Approximate values from a learned model for materials that may not exist (not calculations)

With ML-r²SCAN, we obtain for the monoclinic BaMg(O₂)₂(100) surface in C2/m (from the bulk band edges) an ionization potential (IP) of 4.93 eV.

Calculations on the (011) surface of Bi2MgMnO6 in P21/c (from the bulk band edges) with ML-r²SCAN yield an ionization potential (IP) of 4.81 eV.

Calculations on the (301) surface of NaMoAsS in Pm (from the bulk band edges) with ML-r²SCAN+rVV10 yield an ionization potential (IP) of 3.98 eV.

Calculations on the monoclinic Ti₃SnO₈(113) surface in P2/m (from the bulk band edges) with ML-r²SCAN yield an ionization potential (IP) of 7.74 eV.

Calculations on the trigonal AlGeSe₃(2-1-11) surface in P-31m (from the bulk band edges) with ML-HSE06 yield an ionization potential (IP) of 6.34 eV.

With ML-HSE06, we obtain for the rhombohedral InCrF₆(01-12) surface in R-3 (from the bulk band edges) an ionization potential (IP) of 10.35 eV.

With ML-r²SCAN, we obtain for the cubic AlB₃N₄(210) surface in Pm-3n (from the bulk band edges) an ionization potential (IP) of 6.05 eV.

Calculations on the monoclinic LaYTa₃V₃O₁₄(001) surface in P2₁/m (from the bulk band edges) with ML-r²SCAN+U yield an ionization potential (IP) of 3.39 eV.

With ML-HSE06, we obtain for the tetragonal HoBi₂O₄Br(114) surface in P4/mmm (from the bulk band edges) (remark: 4f levels left out) an ionization potential (IP) of 6.31 eV.

Calculations on the (11-20) surface of ScH2Br in P63 (from the bulk band edges) with ML-HSE06 yield an ionization potential (IP) of 5.37 eV.

With ML-HSE06, we obtain for the (31-2) surface of CaY2ZrTe6 in C2/m (from the bulk band edges) an ionization potential (IP) of 5.20 eV.

With ML-HSE06, we obtain for the (100) surface of Gd2TeSe2 in Pnma (from the bulk band edges) an ionization potential (IP) of 5.50 eV.

Calculations on the triclinic C₈H₁₂Br₄Se(001) surface in P-1 (from the bulk band edges) with ML-HSE06 yield an ionization potential (IP) of 6.06 eV.

With ML-HSE06, we obtain for the monoclinic MnCr₂Se₄(001) surface in C2/m (from the bulk band edges) an ionization potential (IP) of 5.74 eV.

Calculations on the monoclinic CaSiN₂(010) surface in P2₁/c (from the bulk band edges) with ML-r²SCAN yield an ionization potential (IP) of 4.12 eV.

With ML-HSE06, we obtain for the monoclinic BaMoO₄(011) surface in P2/c (from the bulk band edges) an ionization potential (IP) of 6.95 eV.

Calculations on the rhombohedral YInN₂(10-17) surface in R-3m (from the bulk band edges) with ML-HSE06 yield an ionization potential (IP) of 4.37 eV.

Calculations on the orthorhombic BPdF₇(001) surface in Pnma (from the bulk band edges) with ML-r²SCAN yield an ionization potential (IP) of 9.94 eV.

Calculations on the tetragonal Be₄ThN₄(110) surface in I4₁/amd (from the bulk band edges) with ML-HSE06 yield an ionization potential (IP) of 4.92 eV.

Calculations on the (110) surface of Ba2Ge3O8 in C2/m (from the bulk band edges) with ML-r²SCAN yield an ionization potential (IP) of 5.51 eV.

Calculations on the orthorhombic BaSrTeO₅(101) surface in Pnma (from the bulk band edges) with ML-r²SCAN+rVV10 yield an ionization potential (IP) of 5.18 eV.

Calculations on the rhombohedral HfTa₃O₆(01-12) surface in R-3 (from the bulk band edges) with ML-HSE06 yield an ionization potential (IP) of 4.13 eV.

With ML-r²SCAN+rVV10, we obtain for the triclinic Pb₂HgRuO₆(001) surface in P-1 (from the bulk band edges) an ionization potential (IP) of 4.97 eV.

Calculations on the trigonal BeCdSe₂(11-20) surface in P3m1 (from the bulk band edges) with ML-HSE06 yield an ionization potential (IP) of 5.94 eV.